Estimates for ideal, clean interfaces

According to surrogate r2SCAN+rVV10, Al2O3(01-12) [R-3c] on top of TlAgTe(100) [Pnma] has a W_sep of 0.5 J m⁻².